compound & space group & method & estimated energy band gap [eV] \\
\hline
triclinic CuH$_4$C$_6$N$_6$O$_4$ & P$\bar{1}$, #2 & ML-HSE06 & 3.7 \\